Learned estimates of DFT results for known or invented materials (not calculations).

Formula	Space group	System	Method	Remark	Result
R-3c InF3(01-12) on I-42d AgInTe2(110)	-	-	ML-r2SCAN+rVV10	this method failed a lab check	work of separation per unit area 0.6 J/m²
Ba2IrCuAl4(0 0 1) surface	Amm2	-	ML-DFT (PBEsol)	-	specific surface energy 0.7 J/m²
Ba2MnTeSe2(0 1 0) surface	Pnma	-	ML-r2SCAN+rVV10	-	specific surface energy 0.6 J/m²
NaZnCd6Ag3P6	P-62m	-	ML-HSE06 hybrid DFT	-	predicted energy gap 0.2 eV
Cd2SrCO6	C2/m	neutral strontium vacancy (V_Sr), Sr-rich	ML-r2SCAN meta-GGA	-	energy of formation 9.9 eV
ZnO(11-20) (P63mc) covered by GeS2(001) (P21/c)	-	-	ML-r2SCAN+rVV10 with HSE06 band edges	-	valence band discontinuity ΔEv (positive if higher in GeS2) -0.6 eV
CdSr2AgBi4	I-42m	(112) surface	ML-r2SCAN+rVV10	-	specific surface energy 0.6 J/m²
Cd2SbAs2P	P21	-	ML-r2SCAN meta-GGA	-	enthalpy of formation -0.1 eV per atom